Q: What does ML-r2SCAN+rVV10 give for amorphous Si38Al31Fe31 oxide (remark: a learned potential made the glass)?
A: The formation energy per atom (E_form) is -2.81 eV per atom.

Q: What does ML-HSE06 + spin-orbit coupling give for Zn0.5625Mg0.4375Se0.0625Te0.9375/Hg0.375Cd0.625Se on Hg0.625Zn0.375Te(110) (remark: this method failed a lab check)?
A: The conduction-band offset (second layer minus the first layer) is -1.58 eV.

Task: estimate the ML-r2SCAN result for Rb2Ag2CdCl6 (space group C2/m, No. 12).
Answer: effective mass of electrons 0.44 mₑ

Task: estimate the ML-HSE06 with spin-orbit coupling where it matters result for Ba9Ra6Cd3Hg2S20 (space group P-1, No. 2) (carriers: both).
Answer: effective mass of electrons 0.51 mₑ

Task: estimate the ML-r2SCAN result for the a-Al2O3–Al3Zr interface (remark: a learned potential made the glass; this method failed a lab check).
Answer: EWF 3.70 eV

Task: estimate the ML-r2SCAN+rVV10 result for C17H12ClNO5 (space group P-1, No. 2).
Answer: effective mass of electrons 9.2 mₑ

Task: estimate the ML-r2SCAN+rVV10 result for the (1 0 0) facet of Sb2TeS2 (space group Pnma, No. 62).
Answer: VBM depth below vacuum 5.23 eV

Q: What does ML-r2SCAN give for La5Mn7In7Pt14Pb3 (space group Fdd2, No. 43)?
A: The predicted E_gap is 0.00 eV.

Task: estimate the ML-r2SCAN+U result for K4Cu3O2(BO3) (space group P-4, No. 81) (T = 300 K).
Answer: lattice thermal conductivity κ_pure of isotopically pure material 0.85 W m⁻¹ K⁻¹

Task: estimate the ML-DD-RSH-CAM with spin-orbit coupling result for MgAl2GeN4 (space group I-4, No. 82).
Answer: predicted E_gap 5.33 eV

Task: estimate the ML-r2SCAN+rVV10 result for the Si_Ge + Ge_Si antisite pair in GeSiSe4 (space group Aea2, No. 41) (charge: 0).
Answer: antisite pair formation energy (nearby sites) 0.12 eV

Task: estimate the ML-r2SCAN result for Ca6Co5O15 (space group R32, No. 155).
Answer: m_h* 12.2 mₑ

Task: estimate the ML-r2SCAN+rVV10 result for YCoTeS6 (space group P31m).
Answer: modulus of rigidity 20.0 GPa

Task: estimate the ML-r2SCAN result for LaAgAu4 (space group R3m, No. 160).
Answer: ħω_p 3.90 eV

Q: What does ML-r2SCAN+rVV10 give for the (11-2) surface of SrHfGeO5 (space group C2/c)?
A: The VBM depth below vacuum is 6.39 eV.

Task: estimate the ML-r2SCAN result for glassy B0.62Ge0.18Pb0.15P0.05O1.56 (remark: a learned potential made the glass).
Answer: static relative permittivity ε_r 6.66